Neural-network predictions for real and hypothetical materials (not first-principles results):

ML-r2SCAN+rVV10 run on InBi4Sb5 (Imm2), Bi and In on each other's sites, charge: 0 finished: close anti-site pair energy = 0.1 eV
ML-r2SCAN+rVV10 run on SrLaZrOx glass (Sr:La:Zr = 78:11:11) (remark: a learned potential made the glass) finished: ΔE_form = -3.1 eV/atom
ML-r2SCAN+rVV10, without spin-orbit coupling, over all directions run on Lu14In3Ag3Hg3As6Se21 (P-1) finished: me* = 0.3 m₀
ML-r2SCAN run on PdAuAl (P-62m) finished: incompressibility = 158 GPa
ML-r2SCAN run on LuNiGa (Pnma), Ni–Ga exchange defect, charge: 0 finished: close anti-site pair energy = 1.1 eV
ML-r2SCAN run on V in Ti at 600 K finished: free energy of grain boundary segregation = -0.2 eV
ML-r2SCAN+rVV10 run on Al5Sb3Te3 (Pmm2) finished: incompressibility = 41 GPa
ML-r2SCAN with HSE06 band edges run on C49-TiSi2 deposited on AlN(000-1) (remark: this method failed a lab check) finished: n-type SBH = 2.3 eV
ML-r2SCAN, quasi-harmonic to first order run on VMn6Ge (P4/mmm) finished: r2SCAN-calculated average linear thermal expansivity at T = 300 K = 15 ppm/K
ML-r2SCAN+U run on Na2NiO2 (Cmc21) finished: hole effective mass mh* = 5 m₀
ML-r2SCAN run on La3Ni2Pd2Si4 (Immm) finished: E_form = -0.9 eV/atom
ML-r2SCAN run on Sr2Pt2In (Immm) finished: E_form = -0.9 eV/atom
ML-r2SCAN run on Tl3Y/a-ZrO2 (remark: a learned potential made the glass) finished: work of separation with slabs frozen at the interface geometry = 1.7 J m-2
ML-r2SCAN+rVV10 run on NaCa7Zr8Bi8 (I4/mmm) finished: predicted VBM–CBM gap = 0.0 eV
ML-r2SCAN run on Ta6Pd16Al7 (Fm-3m) finished: E_form = -0.6 eV/atom
ML-r2SCAN+rVV10 run on Ba3Pd4As2Sb2 (P4/m) finished: unscreened plasma frequency = 3.0 eV
ML-r2SCAN+U+rVV10 run on (1 3 1) silver(II,III) oxide surface (Cmmm) finished: γ_surf = 0.8 J m-2
ML-r2SCAN run on Sr2Zr7O16 (R-3) finished: high-frequency dielectric constant ε∞ = 4.5
ML-HSE06 run on Ba2BiVO6 (Cmc21), (010) surface, from the bulk band edges finished: ionization energy = 6.5 eV
ML-r2SCAN+rVV10 run on amorphous Al50Si29Sc21 oxynitride with 16% N (remark: a learned potential made the glass) finished: ΔE_form = -2.9 eV/atom
ML-r2SCAN+rVV10 run on InPt2S6 (R3) finished: incompressibility = 52 GPa
an ML model of a dielectric-dependent hybrid + SOC run on β-AlGaO3/β-Al1.5In0.25Ga0.25O3 on β-AlIn0.25Ga0.75O3(010) (remark: this method failed a lab check) finished: conduction band offset (second layer relative to the first layer) = -0.1 eV
ML-r2SCAN+rVV10 run on P42/mnm TiO2(101) with a Pa-3 CuS2(100) overlayer (remark: this method failed a lab check) finished: ideal work of separation = 0.6 J m-2
ML-r2SCAN with HSE06 band edges run on AlGaSeS2 (Immm), N_{Se} (remark: further charges may be stable) finished: (0/-) defect level above the top of the valence band = 0.5 eV
ML-HSE06 on a learned potential's paths run on cadmium orthovanadate (Pmc21), vanadium diffusion via vacancies, ion charge: 2, path: the easiest finished: diffusion barrier = 1.8 eV
ML-r2SCAN run on VNi15Ge4 (P4/mmm) finished: E_form = -0.2 eV/atom
ML-r2SCAN run on Ba5Zn4Ga (P4/mmm) finished: unscreened plasma frequency = 4.0 eV
ML-HSE06 run on copper indium sulfide (I-42d), V_{Cu} (remark: further charges may be stable) finished: (0/-) defect level above the top of the valence band = 0.1 eV
ML-r2SCAN+rVV10 with HSE06 band edges run on Pm-3m CsBr(110) grown on P3121 BaZnO2(01-12) finished: valence band offset (film relative to the substrate) = -1.0 eV
ML-r2SCAN run on Cs3Na2Ga3Sb12As2 (P-1) finished: hole effective mass mh* = 0.8 m₀
ML-r2SCAN run on Co–Ta–Si glass (63 at.% Co, 23 at.% Ta and 14 at.% Si) (remark: a learned potential made the glass) finished: mass per unit volume = 11.1 g/cm3
ML-r2SCAN+rVV10 with HSE06 band edges run on K(110) on YTaO4(010) (M′-fergusonite structure) finished: n-type SBH = 0.4 eV